single-layer MoTe2 covered by Nb0.7Mg0.3O2.05 / ML-r2SCAN with hybrid band edges (remark: a learned potential made the glass; this method failed a lab check) / conduction band offset (insulator relative to the semiconductor): 0.39 eV
Sr5Sb5P2 (C2/m), P_Sb–Sb_P double antisite, charge: 0 / ML-r2SCAN+rVV10 / formation energy of a close antisite pair: 0.03 eV
P (elemental phosphorus) (Cmce), single copper impurity atom / ML-r2SCAN+rVV10 / solution energy relative to the elemental solute: 0.99 eV
(O10H6)(O8H4N2) (P-1) / ML-HSE / estimated VBM–CBM gap: 5.06 eV
In3BiTe (P3m1) / ML-r2SCAN+rVV10 / ΔHf: -0.14 eV per atom
(2 0 1) TlNaCl2 surface (P213) / ML-r²SCAN / surface formation energy: 0.22 J m-2
(1 0 0) KYGe2Se6 surface (P21/c) / ML-r2SCAN+rVV10 / ionization potential: 5.34 eV
(1 0 0) Nb11Al4 surface (P-1) / ML-r²SCAN / work function: 4.10 eV
ordered Mg0.5Cd0.5As2 (F222), point defect Gd(Mg), in the growth that favours it most / ML-r2SCAN with HSE06 band edges (remark: further charges may be stable) / formation energy with the Fermi level at midgap: 1.19 eV
non-crystalline Ni-B-Co (25 at.% B and 18 at.% Co, balance Ni) / ML-r²SCAN (remark: a learned potential made the glass) / formation energy: -0.06 eV per atom
HfC (100) (Fm-3m) on top of GdGaO3 (100) (Pnma) / ML-r2SCAN+rVV10 with HSE06 band edges (remark: this method failed a lab check; 4f levels left out) / ΦBn: 2.09 eV
Sn8Se7O (P-1), O_Se–Se_O double antisite, charge: 0 / ML-r2SCAN+rVV10 / formation energy of a close antisite pair: 0.91 eV
Co (0001) in contact with MoSi-terminated Mo3Si (001) / ML-r2SCAN+rVV10 (remark: this method failed a lab check) / ideal work of separation: 4.10 J m-2
single-layer phosphorene on an Ir (110) electrode / ML-r2SCAN+rVV10 with HSE06 band edges (remark: this method failed a lab check) / ΦBn: 0.52 eV
Zr16ScV3Zn5Cu15 (P1) / ML-r²SCAN / bulk modulus B: 120 GPa
junction between LaScO3 and Y0.5Bi0.5Sc0.25Lu0.75O3 (substrate: LaGa0.25Sc0.75O3(001)) / an ML model of a dielectric-dependent hybrid + SOC (remark: this method failed a lab check) / conduction band offset (second layer relative to the first layer): -1.00 eV
Ba2SnGe (Amm2), (113) surface / ML-r²SCAN / surface formation energy: 0.47 J m-2
Ca16Si17Ge34 (F-43m), diffusion of interstitial calcium, path: the easiest / ML-r2SCAN on a learned potential's paths / migration barrier: 0.72 eV
CaF2 (110) (Fm-3m) grown on C (0001) (P63/mmc) / ML-r2SCAN+rVV10 (remark: this method failed a lab check) / ideal work of separation: 0.31 J m-2
barium titanium lanthanum oxide glass (Ti/(Ba+Ti+La) = 0.24, La/(Ba+Ti+La) = 0.15) / ML-r²SCAN (remark: a learned potential made the glass) / dielectric constant κ (static): 17.2
ZnCd2Bi4Ir2F12 (Fd-3m) / ML-r2SCAN+rVV10 / elastic shear modulus: 23.7 GPa
Rh(001) on In2O3(11−20) (corundum structure) / ML-r2SCAN+rVV10 with HSE06 band edges / ΦBn: -0.25 eV
Y2Nb5B4 (Fmmm) / ML-r²SCAN / ħω_p: 3.11 eV
Ac2O2(O2) (P21/c) / ML-HSE / estimated VBM–CBM gap: 4.98 eV
ScB2Pb2 (P4/mbm) / ML-r²SCAN / elastic shear modulus: 20.2 GPa
Er3Co9As2P4 (P6/mmm) / ML-r²SCAN (remark: 4f levels left out) / estimated VBM–CBM gap: 0.00 eV
Li (100) (Im-3m) on top of SrF2 (110) (Fm-3m), coincidence cell 4 / ML-r2SCAN+rVV10 with HSE06 band edges (remark: this method failed a lab check) / ΦBn: 1.21 eV
CrCu3 (P63/mmc), Cu and Cr on each other's sites, charge: 0 / ML-r²SCAN / formation energy of a close antisite pair: 0.09 eV
SrAg2SiO3S (P1) / ML-HSE / estimated VBM–CBM gap: 1.96 eV
RbMnF3 (rubidium trifluoromanganate) (Pm-3m), (2 1 0) surface, from the bulk band edges / ML-HSE / ionization potential: 5.60 eV
non-crystalline Ni-Sn-B (31 at.% Sn and 9 at.% B, balance Ni) / ML-r²SCAN (remark: a learned potential made the glass) / dens.: 8.43 g/cm^3
single-layer ZrS2 on a NbSe2 electrode / ML-r2SCAN+rVV10 with HSE06 band edges (remark: this method failed a lab check) / ΦBn: 0.69 eV